Predictions of a model fitted to DFT:

Ac1 F1 Fe1 Si2 (I-4m2), Fe–F exchange defect, charge: 0 | ML-r2SCAN meta-GGA | antisite pair formation energy (nearby sites): 2.3 eV
Hf2 Si1 W1 (Fm-3m), W–Si exchange defect, charge: 0 | ML-r2SCAN meta-GGA | antisite pair formation energy (nearby sites): 1.0 eV
Ir2CuSi (Fm-3m), Ir and Cu on each other's sites, charge: 0 | ML-r2SCAN meta-GGA | antisite pair formation energy (nearby sites): 1.0 eV
Fe4 Ni3 Si1 (Immm), Fe–Si exchange defect, charge: 0 | ML-r2SCAN meta-GGA | antisite pair formation energy (nearby sites): 0.0 eV
Al2 Co1 Hf6 (P-62m), Co–Al exchange defect, charge: 0 | ML-r2SCAN meta-GGA | antisite pair formation energy (nearby sites): 1.3 eV
SrHfO3 (Pnma), Hf and Sr on each other's sites, charge: 0 | ML-r2SCAN meta-GGA | antisite pair formation energy (nearby sites): 4.5 eV
La6 N1 Ti5 (R-3c), La–Ti exchange defect, charge: 0 | ML-r2SCAN meta-GGA | antisite pair formation energy (nearby sites): 1.2 eV
Pd1 Y1 Zn2 (Cmcm), Pd–Zn exchange defect, charge: 0 | ML-r2SCAN meta-GGA | antisite pair formation energy (nearby sites): 0.6 eV